Surrogate-model predictions

{"formula": "gallium(III) nitride", "case": "Ni replacing Ga adjacent to Ca replacing Ga", "xc": "ML-predicted HSE", "remark": "shallow levels aren't counted", "transition level above valence band (+1/0) [eV]": 0.2}
{"formula": "corundum (aluminium oxide)", "case": "interstitial Fe adjacent to Cd replacing Al", "xc": "ML-estimated HSE", "remark": "shallow levels aren't counted", "transition level above valence band (0/-1) [eV]": 5.4}